Surrogate-model predictions

Within surrogate HSE06, N at an O site beside N at an O site in polar orthorhombic HfO2 is found to have a binding energy at E_F = mid-gap of -0.22 eV.